InAlAs2(110) covered by V2AlC | ML-r2SCAN with HSE06 band edges (remark: this method failed a lab check) | n-SBH: 0.28 eV